1. fluorite ThO₂(111) with a rhombohedral TlBiTe₂(011̄2) overlayer, lattice match 2: ML-r2SCAN+rVV10 (remark: this method failed a lab check) work of interfacial separation 0.39 J/m^2
2. orthorhombic La₃TaO₇(110) with a hexagonal AlN(101̄0) overlayer: ML-r2SCAN+rVV10 (remark: this method failed a lab check) work of interfacial separation 1.95 J/m^2